Ti9Ta2 in C2/m / ML-DFT-r2SCAN / lowest plasmon: 11.7 eV
In4ZnMg3Sr8 in Fm-3m / ML-DFT-r2SCAN / lowest plasmon: 9.6 eV
Ca2Ni3ZnSb4 in P-4m2 / ML-DFT-r2SCAN / lowest plasmon: 15.0 eV
Y2Si2B in Amm2 / ML-DFT-r2SCAN / lowest plasmon: 16.0 eV
AuRe2Hf3 in P4/mmm / ML-DFT-r2SCAN / lowest plasmon: 15.5 eV
Sc8Si12Pt3Au in I4/mmm / ML-DFT-r2SCAN / lowest plasmon: 17.4 eV
PdIr3In5LaNa in Cm / ML-DFT-r2SCAN / lowest plasmon: 12.3 eV
La5Pt2Bi in I4/mcm / ML-DFT-r2SCAN / lowest plasmon: 11.4 eV
Co2TiSc in P4/mmm / ML-DFT-r2SCAN / lowest plasmon: 14.7 eV
Y16As12SeS3 in P2/m / ML-r2SCAN+rVV10 / lowest plasmon: 1.1 eV
AgZnCa6 in Amm2 / ML-DFT-r2SCAN / lowest plasmon: 7.9 eV
SnTi2Y in Pmma / ML-DFT-r2SCAN / lowest plasmon: 14.7 eV